Machine-learning estimates, not calculations

{"formula": "HfO2", "sg": "Pca21", "case": "Lu on Hf's site next to Mg on Hf's site", "xc": "surrogate HSE06", "remark": "shallow levels aren't counted", "E_C − ε(0/-1) [eV]": 5.07}